Estimated by a model fitted to DFT

P6/mmm MgB2(0001) on F-43m LiZnP(110); estimated r²SCAN+rVV10 (remark: this method failed a lab check: work of separation); ideal work of separation (W_sep): 2.1 J/m²
rhenium diboride-structured ReB2(11−20)–Ir(111) interface; estimated r²SCAN+rVV10 (remark: this method has passed no lab check, and failed one on pairs that react); separation work: 5.3 J/m²
rhombohedral PdCoO2(0001)/hexagonal Ta5N6(0001) interface; estimated r²SCAN+rVV10; ideal work of separation (W_sep): 4.7 J/m²
orthorhombic K2PtS2(011)/orthorhombic CaCl2(010) interface; estimated r²SCAN+rVV10; ideal work of separation (W_sep): 0.4 J/m²
tetragonal BaWO4(001)/cubic KZnF3(100) interface; estimated r²SCAN+rVV10; ideal work of separation (W_sep): 0.9 J/m²
fcc Cu(110)/tetragonal Ni2B(211) interface; estimated r²SCAN+rVV10; ideal work of separation (W_sep): 3.6 J/m²
P63/mmc V2AlC(0001) on Cmc21 MoP2(111); estimated r²SCAN+rVV10; ideal work of separation (W_sep): 4.6 J/m²
D0a TaNi3(001)/orthorhombic Ni3B(001) interface; estimated r²SCAN+rVV10; ideal work of separation (W_sep): 4.9 J/m²
TiAl-terminated antiperovskite-structured Ti3AlN(001)–Cu3Au(111) interface; estimated r²SCAN+rVV10 (remark: this method has passed no lab check, and failed one on pairs that react); separation work: 3 J/m²
tetragonal TiGa3(001)/tetragonal Nb5Te4(110) interface; estimated r²SCAN+rVV10; ideal work of separation (W_sep): 1.5 J/m²
tetragonal ZrAl3(001)/cubic YZn(100) interface; estimated r²SCAN+rVV10; ideal work of separation (W_sep): 2.7 J/m²
Al-terminated γ-LiAlO2-structured LiAlO2(101)–Ba(110) interface; estimated r²SCAN+rVV10 (remark: this method failed a lab check: a work of adhesion's change between two substrates); separation work: 1.6 J/m²